# Neural-network predictions (not first-principles results)

## GdB2 contact on AlGaN2(0001)
ML-r2SCAN with HSE06 band edges results
remark: this method failed a lab check; 4f levels left out
electron barrier: 1.0 eV

## V3Ir contact on α-Ga2O3(11-20)
ML-r2SCAN with HSE06 band edges results
remark: this method failed a lab check
electron barrier: 0.5 eV

## Ni2Si contact on ZnO(0001)
ML-r2SCAN with HSE06 band edges results
remark: this method failed a lab check
electron barrier: -0.7 eV

## NbSi2 contact on β-Ga2O3(100)
ML-r2SCAN with HSE06 band edges results
remark: this method failed a lab check
electron barrier: 0.4 eV